Machine-learning estimates, not calculations

According to ML-estimated r2SCAN, Ru migration by the interstitial mechanism in ZnO (P63mc) (wurtzite, charge +3) has a migration energy of 1.37 eV.

According to ML-estimated HSE06, interstitial Fe diffusion in SiC (F-43m) (3C, charge +3) has a migration barrier of 3.12 eV.

According to ML-r2SCAN, Al-site W with an adjacent Al vacancy, q = 0 in AlAs (zinc-blende) has a long-range migration barrier of 2.12 eV.

According to ML-r2SCAN, the interstitial Mg atom carrying total charge +2 in tetragonal ZrO2 has a long-range migration barrier of 2.17 eV.